Estimated by a model fitted to DFT

{"compound": "P63/mmc Ti3AlC2(0001) on Pm-3m ZrRh3(111)", "method": "ML-estimated r²SCAN+rVV10", "ideal work of separation [J/m²]": 4.72}
{"compound": "tetragonal trinickel phosphide (101)/tetragonal ditantalum silicide (112)", "method": "ML-estimated r²SCAN+rVV10", "ideal work of separation [J/m²]": 4.2}
{"compound": "cubic LaNi2(111)/antiperovskite Na3OCl(110)", "method": "ML-estimated r²SCAN+rVV10", "remark": "this method failed a lab check: work of separation", "ideal work of separation [J/m²]": 1.11}
{"compound": "cobalt(0001) on Ru-terminated ruthenium monosilicide (111)", "method": "ML-estimated r²SCAN+rVV10", "remark": "this method has passed no lab check, and failed one on pairs that react", "ideal work of separation [J/m²]": 3.61}
{"compound": "bcc lithium(100)/tetragonal Ca2ZnN2(001)", "method": "ML-estimated r²SCAN+rVV10", "remark": "this method failed a lab check: work of separation", "ideal work of separation [J/m²]": 1.34}
{"compound": "cubic Mo3Ge(111)/monoclinic CuAl(001)", "method": "ML-estimated r²SCAN+rVV10", "ideal work of separation [J/m²]": 3.69}
{"compound": "orthorhombic Ta5B6(111)/bcc molybdenum(110)", "method": "ML-estimated r²SCAN+rVV10", "ideal work of separation [J/m²]": 4.8}
{"compound": "Al3Sc(111) on SnO2(101) (rutile structure)", "method": "ML-estimated r²SCAN+rVV10", "remark": "this method failed a lab check: a work of adhesion's change between two substrates", "ideal work of separation [J/m²]": 3.71}
{"compound": "trigonal dititanium oxide (01-11)/trigonal calcium magnesium nitride (0001)", "method": "ML-estimated r²SCAN+rVV10", "remark": "this method failed a lab check: work of separation", "ideal work of separation [J/m²]": 1.19}
{"compound": "hexagonal LaCu2(10-11)/monoclinic Pd7Se2(10-1)", "method": "ML-estimated r²SCAN+rVV10", "ideal work of separation [J/m²]": 3.02}
{"compound": "orthorhombic Fe3Al2Si4(010)/cubic PdCu3(110)", "method": "ML-estimated r²SCAN+rVV10", "ideal work of separation [J/m²]": 4.02}
{"compound": "cubic potassium hexafluorosilicate (111)/silica(101) [P4_12_12]", "method": "ML-estimated r²SCAN+rVV10", "ideal work of separation [J/m²]": 1.25}
{"compound": "cubic LaMg(111)/CsCl-type TbZn(111)", "method": "ML-estimated r²SCAN+rVV10", "ideal work of separation [J/m²]": 2.11}
{"compound": "orthorhombic yttrium monosilicide (001)/D03 triiron aluminide (100)", "method": "ML-estimated r²SCAN+rVV10", "ideal work of separation [J/m²]": 2.73}
{"compound": "trigonal silicon ditelluride (10-10)/rhombohedral RbLuSe2(10-14)", "method": "ML-estimated r²SCAN+rVV10", "remark": "this method failed a lab check: work of separation", "ideal work of separation [J/m²]": 0.33}
{"compound": "hexagonal cobalt(0001)/orthorhombic yttrium monosilicide (010)", "method": "ML-estimated r²SCAN+rVV10", "ideal work of separation [J/m²]": 2.38}
{"compound": "hexagonal CaIn2P2(10-12)/cubic sodium selenide (111)", "method": "ML-estimated r²SCAN+rVV10", "ideal work of separation [J/m²]": 0.47}
{"compound": "fcc rhodium(110)/rhombohedral molybdenum disulfide (0001)", "method": "ML-estimated r²SCAN+rVV10", "remark": "this method failed a lab check: work of separation", "ideal work of separation [J/m²]": 1.87}
{"compound": "Cmmm Nb5B6(010) on Fm-3m ThP(100)", "method": "ML-estimated r²SCAN+rVV10", "ideal work of separation [J/m²]": 2.72}
{"compound": "rhombohedral PdCoO2(01-15)/body-centered tetragonal indium(101)", "method": "ML-estimated r²SCAN+rVV10", "ideal work of separation [J/m²]": 2.6}
{"compound": "rhombohedral CaGa2As2(10-14)/orthorhombic thallium fluoride (100)", "method": "ML-estimated r²SCAN+rVV10", "ideal work of separation [J/m²]": 0.35}
{"compound": "perovskite Ti3AlC(110)/silicon carbide (110) [F-43m]", "method": "ML-estimated r²SCAN+rVV10", "remark": "this method failed a lab check: work of separation", "ideal work of separation [J/m²]": 4.9}
{"compound": "fcc aluminum(100)/CsCl-type TmTl(110)", "method": "ML-estimated r²SCAN+rVV10", "ideal work of separation [J/m²]": 1.87}
{"compound": "hexagonal hafnium(10-11)/tetragonal copper aluminum disulfide (101)", "method": "ML-estimated r²SCAN+rVV10", "remark": "this method failed a lab check: work of separation", "ideal work of separation [J/m²]": 2.31}